These calculated values have been blurred a little, so none is exact.

Going by approximate r2SCAN+rVV10, the work of separation W_sep for the Sb(0001)/Ti-terminated 211 MAX-type Ti2SC(0001) interface should be 2.02 J/m².
The approximate r2SCAN (VASP, relaxed) value of the change in electron Schottky barrier height for Ga for Si in plane 1 (site 2, with 1 Ti, 3 Ge and 1 Si as neighbours) at a contact of amorphous Ti0.33(Si,Ge)0.67 on Si0.5Ge0.5, sample 3 is about 0.47 eV.
Going by approximate HSE06, the transition level ε(+/2+) measured from the VBM for Y incorporated on the Ge sublattice (Y_Ge) in α-quartz germanium dioxide (remark: Y_Ge can rearrange into a lower defect; the host may rearrange around Y_Ge(+1); the host may rearrange around Y_Ge(+2); a lower state of Y_Ge(+2) may be missing) should be about 0.39 eV.
We report the approximate HSE06 transition level ε(0/+) measured from the VBM for a complex of As incorporated on the Si sublattice and vanadium incorporated on the Si sublattice in 4H-silicon carbide (No. 186) as about 1.65 eV.
If approximate r2SCAN with HSE06 band edges is used for ZrRu2 on GaP(110) (remark: this method failed its lab check), the resulting n-type Schottky barrier height is about 1.01 eV.
With exchange and correlation described by approximate HSE06 (Ansatz, unrelaxed, k points: 2), the E_seg (bulk → site) for a substitutional phosphorus impurity at the amorphous-Co0.50Si0.50-on-Si contact (sample 1, atomic plane 1, Si site 3, first shell of 4 Co and 2 Si) is about -0.74 eV.
Approximate HSE06 predicts the E_bind (> 0 is attractive) for neutral pair from neutral constituents for Cl on O's site next to Sn on Zn's site in wurtzite ZnO (P63mc) to be -0.6 eV.
What does approximate r2SCAN give for the barrier to long-range migration in three dimensions of Mo interstitial migration in bixbyite yttrium oxide (No. 206, q = +2, unpaired electrons: 2) (remark: If the spin changes on the way, to 4 unpaired electrons, the barrier in r2SCAN could be as low as 2.21 eV; If the spin changes on the way, to 4 unpaired electrons, the barrier in HSE06 could be as low as 2.28 eV)? 2.35 eV.
This section concerns Zn in place of Al or In at the interface of In0.5Al0.5As on InP(001) (1.43×10¹⁴ per cm²), whose relative energy (In site in bulk-like In0.5Al0.5As vs. main interface site) in approximate r2SCAN is about 0.06 eV.
For substitutional P on Si site 1 (2 Ge and 2 Si neighbors) in layer 5 of the a-Ti0.33(Si,Ge)0.67/Si0.5Ge0.5 interface (sample 2), we find the approximate HSE06 + spin-orbit coupling change in electron Schottky barrier height to be -1.3 eV.
Entry for the Ga–La complex (Ga_Al–La_Al) in corundum (alumina): approximate HSE06 transition level ε(+/2+) measured from the VBM = 0.6 eV.
The short answer is that the approximate HSE06 + spin-orbit coupling valence band step from In0.75Al0.25As0.75P0.25 to In0.3125Al0.6875As for In0.3125Al0.6875As/In0.75Al0.25As0.75P0.25 on InP(110) is -0.1 eV.
When the Ga–Sb complex (Ga_Sn–Sb_Sn) in rutile tin dioxide is treated with approximate HSE06, the E_bind (> 0 is attractive) for EF at midgap is 0.13 eV.
The approximate HSE06 + spin-orbit coupling result for the conduction band step from GaAs to MgS0.875Se0.0625Te0.0625 of the junction between GaAs and MgS0.875Se0.0625Te0.0625, (110) orientation, at the in-plane lattice constant of Ge (remark: this method failed a lab check: barrier for electrons) is 0.45 eV.
Note that the approximate HSE06 + spin-orbit coupling change in electron Schottky barrier height for S for Ge in the film (site 9, with 6 Ti and 2 Ge as neighbours) at a contact of amorphous Ti0.50Ge0.50 on Ge, sample 2 is -0.02 eV.
Approximate HSE06 metastable transition level ε(2+/3+) measured from the VBM for the F–O complex (F_N–O_N) in wurtzite gallium nitride: about 1.85 eV.
The approximate r2SCAN result for the energy at the substitutional site in the second Si atomic layer relative to the main interface site of C substituting for Ge or Si at the Si/Si0.75Ge0.25(001) interface (1.66 x 10^14 cm^-2) (remark: the alloy is an ordered stand-in) is 0.01 eV.
Property: metastable transition level ε(2-/-) measured from the VBM; system: the P–H complex (P_Si–H_i) in beta-silicon nitride; approximate r2SCAN value: 3.0 eV.
